ML estimates for possibly hypothetical materials (not simulated directly):

[ML-HSE06] K4Ra2Ta4SiO16 [I4/mmm]: electronic polarizability volume = 44.1 Å³ per formula unit